Predictions of a model fitted to DFT for materials that may not exist

compound  space group  method  r²SCAN energy gap without spin-orbit interaction [eV]
K₂BrCl  P4/nmm, no. 129  ML-r2SCAN meta-GGA  5.30
ZnIrB₄C₁₆N₁₆  C2/m, no. 12  ML-r2SCAN meta-GGA  1.20